Estimates for ideal, clean interfaces

film of P6_3/mmc ScTe(10-10) on P-6m2 InSe(0001) by surrogate r²SCAN+rVV10 (remark: this method failed a lab check: work of separation) => separation work 0.17 J m⁻²
film of I4_1/amd NbBO4(100) on P6_3/mmc K3Bi(10-10) by surrogate r²SCAN+rVV10 => separation work 0.69 J m⁻²
film of Pm-3m CsBr(110) on R-3 ZnTiO3(10-14) by surrogate r²SCAN+rVV10 => separation work 0.49 J m⁻²
film of Pbam Y4C5(110) on Fm-3m CoSi2(111) by surrogate r²SCAN+rVV10 => separation work 2.61 J m⁻²
film of Pm-3m ScPd3(110) on Fm-3m CaO(100) by surrogate r²SCAN+rVV10 (remark: this method failed a lab check: work of separation) => separation work 1.19 J m⁻²
film of I4/mmm KAgO(110) on C2/m HgCdO2(11-1) by surrogate r²SCAN+rVV10 => separation work 0.61 J m⁻²
film of Fd-3m Bi2Ir2O7(111) on P2_1/c Co2Al9(101) by surrogate r²SCAN+rVV10 => separation work 3.16 J m⁻²
film of P6_3/mmc Ti3AlC2(0001) on P4/mmm NbIr(101) by surrogate r²SCAN+rVV10 => separation work 4.59 J m⁻²
film of Fd-3m YPt2(110) on Pm-3m LaCd(110) by surrogate r²SCAN+rVV10 => separation work 2.92 J m⁻²
film of Fd-3m LuRh2(100) on Fm-3m Ir(100) by surrogate r²SCAN+rVV10 => separation work 5.09 J m⁻²
film of I-42d CuBS2(101) on Fm-3m RbBr(110) by surrogate r²SCAN+rVV10 => separation work 0.47 J m⁻²
I41/amd Sn(110) on P63/mmc Ru(0001) by surrogate r²SCAN+rVV10 => separation work 3.01 J m⁻²